Estimates for ideal, clean interfaces

Within ML-estimated r2SCAN+rVV10, Ti<sub>8</sub>C<sub>5</sub> (0001) on an YSb (100) substrate is found to have a work of separation per unit area of 2.46 J/m2.
Within ML-estimated r2SCAN+rVV10, P21/c Pd7Se2(10-1) on Im-3m K(100) is found to have a work of separation per unit area of 1.43 J/m2.
Fm-3m Pt(111) on Pnma NiSi(111) was studied in ML-estimated r2SCAN+rVV10, where its work of separation per unit area equals 4.57 J/m2.
Within ML-estimated r2SCAN+rVV10, Im-3m Ra(100) on Pm-3m VIr3(110) is found to have a work of separation per unit area of 2.11 J/m2.
Within ML-estimated r2SCAN+rVV10, F-43m CuI(100) on Fm-3m Xe(110) is found to have a work of separation per unit area of 0.14 J/m2.
Within ML-estimated r2SCAN+rVV10, Pr (0001) on a TiN (100) substrate is found to have a work of separation per unit area of 1.8 J/m2.
Ba<sub>2</sub>BiSbO<sub>6</sub> (10-11) on a Ca<sub>2</sub>Pt<sub>3</sub>O<sub>8</sub> (0001) substrate was studied in ML-estimated r2SCAN+rVV10, where its work of separation per unit area equals 1.5 J/m2.
Within ML-estimated r2SCAN+rVV10, Im-3m Nb(110) on Pna21 LiB3O5(100) (remark: this method failed a lab check: work of separation) is found to have a work of separation per unit area of 1.09 J/m2.
Within ML-estimated r2SCAN+rVV10, Ag (111) on an As (0001) substrate is found to have a work of separation per unit area of 0.95 J/m2.
Within ML-estimated r2SCAN+rVV10, Ho (10-11) on a Tb (10-11) substrate is found to have a work of separation per unit area of 2.4 J/m2.
Within ML-estimated r2SCAN+rVV10, Hf<sub>2</sub>Si (101) on a Fe<sub>2</sub>B (101) substrate is found to have a work of separation per unit area of 3.86 J/m2.
Within ML-estimated r2SCAN+rVV10, ZrRu (110) on an OsSb<sub>2</sub> (010) substrate (remark: this method failed a lab check: work of separation) is found to have a work of separation per unit area of 2.55 J/m2.
P-62m TaN(10-11) on P-4m2 Ga2AsP(100) [zincblende (110)] was studied in ML-estimated r2SCAN+rVV10 (remark: this method failed a lab check: work of separation), where its work of separation per unit area equals 1.84 J/m2.
Fm-3m CoO(100) on Ibam Na3AgO2(110) was studied in ML-estimated r2SCAN+rVV10, where its work of separation per unit area equals 1.13 J/m2.
Within ML-estimated r2SCAN+rVV10, AlInP<sub>2</sub> (001) [zincblende (100)] on a cubic SrZrO<sub>3</sub> (110) substrate is found to have a work of separation per unit area of 0.78 J/m2.
Within ML-estimated r2SCAN+rVV10, ScVO<sub>4</sub> (100) on a LaOF (101) substrate is found to have a work of separation per unit area of 0.93 J/m2.
Within ML-estimated r2SCAN+rVV10, Pbam Ti9Se2(010) on I4/mmm TaNi2(001) is found to have a work of separation per unit area of 3.41 J/m2.
ZrC (100) on a Hf<sub>2</sub>Si (211) substrate was studied in ML-estimated r2SCAN+rVV10, where its work of separation per unit area equals 2.73 J/m2.
LaSb (100) on a Ti<sub>2</sub>GaC (10-10) substrate was studied in ML-estimated r2SCAN+rVV10, where its work of separation per unit area equals 1.36 J/m2.
TiSi (210) on an YNi<sub>2</sub> (100) substrate was studied in ML-estimated r2SCAN+rVV10, where its work of separation per unit area equals 3.24 J/m2.
Cu<sub>3</sub>Au (100) on a CoGa (110) substrate was studied in ML-estimated r2SCAN+rVV10, where its work of separation per unit area equals 3.28 J/m2.
Within ML-estimated r2SCAN+rVV10, I4/mcm Ta2Ni(110) on Fm-3m Rb2Se(111) (remark: this method failed a lab check: work of separation) is found to have a work of separation per unit area of 0.9 J/m2.
Within ML-estimated r2SCAN+rVV10, TaIr<sub>3</sub> (100) on a RbAu (110) substrate (remark: this method failed a lab check: work of separation) is found to have a work of separation per unit area of 1.84 J/m2.
Within ML-estimated r2SCAN+rVV10, In (001) on a TiSi (001) substrate is found to have a work of separation per unit area of 1.71 J/m2.